{"formula": "CaGe3Ga", "sg": "C2/m", "xc": "ML-r²SCAN", "ρλ product along the best axis [×10⁻¹⁶ Ω m²]": 26.5}
{"formula": "Cu3Zn2Mg", "sg": "P4/mmm", "xc": "ML-r²SCAN", "ρλ product along the best axis [×10⁻¹⁶ Ω m²]": 7.9}
{"formula": "Ce3BiSe4", "sg": "I4/mmm", "xc": "ML-r2SCAN+rVV10", "ρλ product along the best axis [×10⁻¹⁶ Ω m²]": 22.1}
{"formula": "La5Sc5Si4Ge10", "sg": "Cmmm", "xc": "ML-r²SCAN", "ρλ product along the best axis [×10⁻¹⁶ Ω m²]": 25.4}
{"formula": "CaZr2Pd2", "sg": "P4/mbm", "xc": "ML-r²SCAN", "ρλ product along the best axis [×10⁻¹⁶ Ω m²]": 15.8}
{"formula": "Sc4Zn4Cu4Si", "sg": "Pnma", "xc": "ML-r²SCAN", "ρλ product along the best axis [×10⁻¹⁶ Ω m²]": 11.0}
{"formula": "Zn3Fe7Ni13Pd4Pt3", "sg": "I-4m2", "xc": "ML-r²SCAN", "ρλ product along the best axis [×10⁻¹⁶ Ω m²]": 10.1}
{"formula": "Ba2Pd6GaAs", "sg": "R-3m", "xc": "ML-r²SCAN", "ρλ product along the best axis [×10⁻¹⁶ Ω m²]": 242}